Surrogate-model predictions

film of rhombohedral NiS(02-21) on cubic NiAl(110)
functional: estimated r2SCAN+rVV10
work of separation: 2.02 J/m2

R3m Sb2TeSe2(0001) on Fm-3m HfO2(111)
functional: estimated r2SCAN+rVV10
work of separation: 0.3 J/m2

P21 HfZrO4(001) [ferroelectric hafnia (100)] on Fm-3m RbI(100)
functional: estimated r2SCAN+rVV10
work of separation: 0.47 J/m2

film of B2 HoRh(110) on fluorite-type PrH2(110)
functional: estimated r2SCAN+rVV10
work of separation: 1.91 J/m2

Pm-3m TiIr3(111) on P63mc GaN(0001)B
functional: estimated r2SCAN+rVV10
remark: this method failed a lab check: work of separation
work of separation: 2.9 J/m2

film of hexagonal NbN(10-10) on cubic MgAg(111)
functional: estimated r2SCAN+rVV10
work of separation: 1.71 J/m2

film of hexagonal Zr(10-11) on face-centered cubic Ag(110)
functional: estimated r2SCAN+rVV10
work of separation: 2.87 J/m2

film of hexagonal Zr5Si3(10-10) on perovskite NdGaO3(100)
functional: estimated r2SCAN+rVV10
remark: this method failed a lab check: work of separation
work of separation: 3 J/m2

P6/mmm YSi2(11-20) on Pbcn W2C(101)
functional: estimated r2SCAN+rVV10
work of separation: 3.55 J/m2

Ca(111) on Ta2Si(101) (CuAl2 structure)
functional: estimated r2SCAN+rVV10
remark: this method has passed no lab check, and failed one on pairs that react
work of separation: 2.02 J/m2

Pt(001) on V-ended SrVO3(001) (cubic perovskite structure)
functional: estimated r2SCAN+rVV10
remark: this method has passed no lab check, and failed one on pairs that react
work of separation: 1.67 J/m2

Pmn21 Te2SO7(010) on F-43m SiC(110)
functional: estimated r2SCAN+rVV10
work of separation: 1.11 J/m2